Surrogate-model predictions

zinc-blende CdTe, first-neighbour pair formed by the Sc-on-Cd substitution and substitutional P on the Te site by ML-HSE06 => binding energy at E_F = mid-gap 0.5 eV
4H-SiC in P63mc, C vacancy next to a Co atom at an interstitial site by estimated HSE06 => pair binding energy (v_C(0) + Co_i(0) → v_C–Co_i(0)) 3.09 eV
zinc-blende GaP in F-43m, B_Ga-Sn_Ga pair by ML-HSE06 => complex binding energy with E_F at the valence band's top 0.06 eV
bixbyite In2O3, Be atom at an interstitial site beside As at an O site by surrogate HSE06 => binding energy (positive if they attract) (As_O(-1) + Be_i(+2) → As_O–Be_i(+1)) 1.24 eV
cubic BN, 1NN complex of a single Cl atom replacing N with a single Li interstitial by ML-estimated HSE06 => fixed-charge binding energy for Cl_N(0) + Li_i(+1) → Cl_N–Li_i(+1) 2.02 eV
Si2N2O in Cmc21, nitrogen replacing an oxygen atom paired with sulfur on the oxygen site by ML-predicted HSE06 => binding energy of the pair in charge state +1 0.94 eV
wurtzite GaN, Hf on Ga's site next to Mg on Ga's site by ML-predicted HSE06 => equilibrium binding energy at the valence band's top 0.41 eV
wurtzite AlN in P63mc, Ti replacing an Al atom paired with a H_i interstitial by ML-predicted HSE06 => binding energy (attraction positive) for Ti_Al(+1) + H_i(+1) → Ti_Al–H_i(+2) -0.44 eV